Neural-network predictions for materials that may not exist

crystal  symmetry  case  method  remark  result
amorphous 49.5HfO2–40.7ZrO2–9.9Al2O3 (mol%)  -  -  ML-r2SCAN+rVV10  a learned potential made the glass  formation energy -3.62 eV/atom
Mg2Cd3TeS4  I-4m2  Ni on Mg's site  ML-r2SCAN+rVV10 with HSE06 band edges  further charges may be stable  transition level above valence band (+1/0) 0.04 eV
NiScSi  P-6m2, hexagonal  -  ML-r2SCAN meta-GGA  -  plasma frequency 5.12 eV
Nb6Sc3AsSe2S9  Imm2, orthorhombic  -  ML-r2SCAN meta-GGA  -  shear modulus 63 GPa
CoCe2Se4 (1 0 0) surface  P21, monoclinic  -  ML-RPBE  -  adsorption energy of H by RPBE 0.12 eV
In0.1875Al0.125Ga0.6875As0.5P0.5/Ge, coherently strained to (001)-oriented GaAs  -  -  ML-HSE06 + SOC  this method failed a lab check  hole barrier from the first layer into the second -0.82 eV
Cu2LuSi2  I4/mmm, tetragonal  copper diffusing interstitially, path: the easiest  ML-r2SCAN on a learned potential's paths  -  migration barrier 0.35 eV
Zn0.9375Cd0.0625S0.375Se0.625/In0.0625Al0.9375As, coherently strained to (110)-oriented P  -  -  ML-HSE06 + SOC  this method failed a lab check  hole barrier from the first layer into the second -0.83 eV